Surrogate-model predictions

compound, theory, remark, work of separation [J/m^2]
I4/mcm Ta2B(211) on P4/mmm MnAl(001), ML-estimated r2SCAN+rVV10, -, 4.5
Fm-3m ThO2(110) on Pnma SrSnO3(001), ML-estimated r2SCAN+rVV10, -, 1.5
F-43m TiPtGe(110) on I-42d CdSiAs2(101), ML-estimated r2SCAN+rVV10, -, 1.6
film of orthorhombic ZrPtGe(100) on tetragonal barium molybdate (101), ML-estimated r2SCAN+rVV10, this method failed a lab check: work of separation, 1.8
film of bcc sodium(111) on fcc platinum(100), ML-estimated r2SCAN+rVV10, -, 2.5
film of hexagonal ruthenium(0001) on cubic sodium bromide (100), ML-estimated r2SCAN+rVV10, this method failed a lab check: work of separation, 0.5
Pm-3m YZn(100) on P-3m1 ZrS2(0001), ML-estimated r2SCAN+rVV10, this method failed a lab check: work of separation, 2.4
film of orthorhombic nickel monosilicide (001) on hexagonal dysprosium(10-11), ML-estimated r2SCAN+rVV10, -, 3.4
film of cubic TiW(110) [bcc (110)] on spinel magnesium scandium sulfide (110), ML-estimated r2SCAN+rVV10, this method failed a lab check: work of separation, 2.1
P4/mmm TiAl(001) on P4/nmm LaCuOSe(102), ML-estimated r2SCAN+rVV10, this method failed a lab check: work of separation, 2.4
film of cubic lutetium monosulfide (100) on tetragonal Sr3Ti2O7(001), ML-estimated r2SCAN+rVV10, this method failed a lab check: work of separation, 2.1
film of cubic lanthanum dihydride (111) on β-NaN3(01-12), ML-estimated r2SCAN+rVV10, this method failed a lab check: work of separation, 0.6
film of rock-salt potassium hydride (100) on cubic silicon(111), ML-estimated r2SCAN+rVV10, -, 0.6
film of cubic TbHg(111) on trigonal lanthanum oxide (0001), ML-estimated r2SCAN+rVV10, this method failed a lab check: work of separation, 1.3
film of orthorhombic silicon disulfide (110) on rhombohedral yttrium oxyfluoride (01-12), ML-estimated r2SCAN+rVV10, -, 0.2
R-3m BaSiF6(10-10) on I4/mmm Ba2ZrS4(001), ML-estimated r2SCAN+rVV10, -, 0.4
film of tetragonal tin(100) on hexagonal YCuO2(11-22), ML-estimated r2SCAN+rVV10, this method failed a lab check: work of separation, 0.8
Fm-3m PbS(100) on Fd-3m ZnFe2O4(100), ML-estimated r2SCAN+rVV10, -, 1.2
film of cubic tetrairon nitride (110) on tetragonal scandium vanadate (101), ML-estimated r2SCAN+rVV10, this method failed a lab check: work of separation, 1.8
Pm-3m MgAg(111) on I4/mmm WSi2(110), ML-estimated r2SCAN+rVV10, -, 2.5
Cu(001) on LaInO3(100) (orthorhombic perovskite structure), ML-estimated r2SCAN+rVV10, this method failed a lab check: a work of adhesion's change between two substrates, 1.4
film of NaCl-type ThGe(100) on hexagonal boron nitride (0001), ML-estimated r2SCAN+rVV10, this method failed a lab check: work of separation, 0.4
Fm-3m Ag(111) on I-42d CuBSe2(110), ML-estimated r2SCAN+rVV10, this method failed a lab check: work of separation, 0.6
calcium(111) in contact with beryllium aluminate (100), ML-estimated r2SCAN+rVV10, this method failed a lab check: a work of adhesion's change between two substrates, 2